formula, space group, functional, intrinsic resistivity at 300 K [μΩ-cm]
Pt2 Se1, P63/mmc, ML-PBEsol + SOC, 18